# Approximate values from a learned model

According to ML-DFT-r2SCAN, MgNb2Se4 in No. 58 (at 300 K) has a lattice part of the thermal conductivity along c of 10.5 W/m·K.
According to ML-DFT-r2SCAN, MnScHf3Pd5 in No. 160 has a cohesive energy of 5.41 eV atom⁻¹.